- Ag4(SeO4)I2 (Pna21): ML-r2SCAN meta-GGA hole mass 2.06 mₑ
- Na9Zr3Np9S8O16 (R-3m), Na migration by the vacancy mechanism, charge: 1, path: the easiest: ML-HSE06 on a learned potential's paths barrier height for migration 0.72 eV
- calcium platinum gallium germanide Ca2Pt4GaGe3 (P-4m2, No. 115): ML-r2SCAN meta-GGA E_form -0.87 eV per atom
- SrHgO2 (R-3m): ML-r2SCANh predicted band gap 3.80 eV
- silicon carbide (110) (F-43m)/InGaO3(0001) stack, lattice match 2: ML-r2SCAN+rVV10 with HSE06 band edges valence band lineup (SiC measured from InGaO3) 2.22 eV
- gallium telluride GaTe (P6_3/mmc, No. 194), point defect O_Te, growth conditions giving the lowest defect formation energy: ML-r2SCAN+rVV10 with HSE06 band edges (remark: further charges may be stable) formation energy with the Fermi level at midgap 1.40 eV
- barium hafnium nitride BaHfN2 (I-42d, No. 122): ML-r2SCAN meta-GGA E_form -1.48 eV per atom
- bismuth aluminum uranium oxide BiAlUO6 (P4_2nm, No. 102): ML-r2SCAN meta-GGA hole mass 1.61 mₑ
- CrAu8In2 (Immm), (011) surface: ML-r2SCAN meta-GGA surface formation energy 0.88 J m⁻²
- C14H10FNO2 (P2_1, No. 4): ML-G0W0 with spin-orbit coupling predicted band gap 4.99 eV
- scandium arsenide/H-terminated diamond(110) interface: ML-r2SCAN meta-GGA areal energy density of the interface 0.52 J m⁻²
- Ba2Si3O8 (P2_1/c, No. 14), point defect As_Si, growth conditions giving the lowest defect formation energy: ML-r2SCAN with HSE06 band edges (remark: further charges may be stable) formation energy with the Fermi level at midgap 1.23 eV
- cesium gold antimonide Cs2Au3Sb3 (C2, No. 5), point defect Hg_Sb, growth conditions giving the lowest defect formation energy: ML-r2SCAN with HSE06 band edges (remark: further charges may be stable) formation energy with the Fermi level at midgap 0.64 eV
- junction between gallium nitride and In0.25Al0.125Ga0.625N grown on Mg0.0625Zn0.9375O(0001): ML-HSE06 + SOC (remark: this method failed a lab check) conduction band lineup (In0.25Al0.125Ga0.625N measured from GaN) -0.44 eV
- Y2OSe2 (Pnma, No. 62): ML-r2SCAN meta-GGA hole mass 0.84 mₑ
- TiPtI2Br4Cl2 (P-1, No. 2): ML-r2SCAN meta-GGA CBM effective mass 2.39 mₑ
- amorphous Hf61Ge26Cu13 oxide: ML-r2SCAN+rVV10 (remark: a learned potential made the glass) density ρ 7.76 g cm⁻³
- AuPt3 (I41/a): ML-DFT (PBEsol) bulk modulus K 250 GPa
- a-Se40As21Ge20Si19: ML-r2SCAN+rVV10 (remark: a learned potential made the glass) density ρ 4.11 g cm⁻³
- junction between Hg0.375Cd0.125Mg0.5Te and CdSe1−xTex (x = 0.875) grown on CdTe(110): ML-HSE06 + SOC (remark: this method failed a lab check) valence band lineup (Hg0.375Cd0.125Mg0.5Te measured from CdSe0.125Te0.875) -0.07 eV
- K12Pd3Pt(HSeO3)4(SeO3)4Cl8 (P1): ML-r2SCAN meta-GGA predicted band gap 2.11 eV
- junction between yttrium scandate and calcium stannate grown on PbSn0.5Ti0.5O3(001): an ML model of a dielectric-dependent hybrid + SOC (remark: this method failed a lab check) conduction band lineup (CaSnO3 measured from YScO3) -2.68 eV
- H2Se4O9 (P1), H migration by the vacancy mechanism, charge: 2, path: the easiest: ML-HSE06 on a learned potential's paths barrier height for migration 0.86 eV
- In2NbO3 (P1), (110) surface: ML-r2SCAN meta-GGA surface formation energy 0.41 J m⁻²
- Ag3Ge7 (Im-3m), Ge and Ag on each other's sites, charge: 0: ML-r2SCAN meta-GGA antisite pair formation energy (nearby sites) 0.53 eV
- iron phosphide FeP (F-43m, No. 216), iron–phosphorus anti-site defect pair, charge: 0: ML-r2SCAN meta-GGA antisite pair formation energy (nearby sites) 4.18 eV
- a-MgO-SiO2-SrO (37 mol% SiO2 and 15 mol% SrO, balance MgO): ML-r2SCAN meta-GGA (remark: a learned potential made the glass) energy of formation -3.01 eV per atom
- CoGa2Se4 (P-3m1): ML-r2SCAN+rVV10 bulk modulus K 40.5 GPa
- 1L zirconium nitride chloride/zinc(0001) interface: ML-r2SCAN+rVV10 ideal work of separation (unrelaxed) 0.31 J m⁻²
- thallium manganese chloride TlMnCl3 (Pnma, No. 62): ML-r2SCAN+U+rVV10 and HSE06 static εr 12.6
- PI2F2 (Immm, No. 71), (011) facet: ML-r2SCAN+rVV10 surface formation energy 0.12 J m⁻²
- AgCuGaBS4 (Pc), S vacancy, in the growth that favours it most: ML-r2SCAN with HSE06 band edges (remark: further charges may be stable) formation energy with the Fermi level at midgap 1.76 eV